Machine-learning estimates for real and hypothetical materials.

We ran ML-r2SCAN with HSE06 band edges on F on the O site (F$_{\mathrm{O}}$) in PbNaB$_{5}$O$_{9}$ [P2$_{1}$/c, #14] (in the growth environment that most promotes this defect) (remark: further charges may be stable) and found that its energy of formation for net charge -1 with the electron chemical potential at the VBM is 6.8 eV.